Estimates, from a fitted model

For each compound: ML-estimated average volume per atom [Å³]; ML-estimated thermal conductivity [W/(m K)]; ML-estimated highest zone-centre phonon frequency [cm^-1]; ML-estimated Young's modulus [GPa]; ML-estimated Debye temperature [K]
Cs2Ag3Sn6HgBr19 = 32.6, 0.24, 192, 20.5, 126
TiCo2Sn0.99In0.01 = 13.96, 21, 246, 201, 398
AsPd3Sn2 = 18.17, 16, 212, 98, 223
O13Sb2Se3Sr2 = 15.06, 2.2, 833, 71, 318
YNiSi4 = 16.20, 26, 411, 187, 531
SrP4Au2 = 21.1, 2.2, 444, 43.9, 193
Sr2MnAl0.41Ga0.59O5 = 13.28, 2.6, 786, 156, 446
C14F4H5Se2 = 12.08, 2.6, 3106, 13.7, 228
KC4I4N2Cl2F4 (No. 14) = 23.8, 0.8, 1734, 10.7, 130
Ga3Ru3O11 = 10.35, 7.6, 752, 245, 572
K6BaSe4 = 35.8, 1.5, 151, 26.6, 191
LaP2K4NO7 = 16.14, 1.0, 1146, 61, 353
CoCsBr4O12 = 16.54, 1.4, 873, 30.9, 215
NaMo(VS4)2 = 21.9, 2.0, 539, 32.8, 236
Mn0.11Ni0.89ZrF6 = 14.68, 2.5, 647, 48.4, 327
Ni3Fe2F12 = 11.85, 4.8, 611, 105, 448